Machine-learning estimates, not calculations

formula & theory & ideal work of separation (W$_{sep}$) [J/m^2] \\
\hline
Nb (110)/Y$_5$Ge$_3$ (0001) interface & ML-predicted r²SCAN+rVV10 & 2.83 \\